Compound  Space group  Method  Incompressibility [GPa]
VB2Mo4C3  P63/mmc  ML-DFT (r2SCAN)  335
CdAl7V8O31F  Pm  ML-DFT (r2SCAN)  94